At the ML-DFT-r2SCAN level, Ti₃NiGa₂C [Fd3̄m] shows an electronic density of states at the Fermi level N(EF) of 0.6 per eV per atom.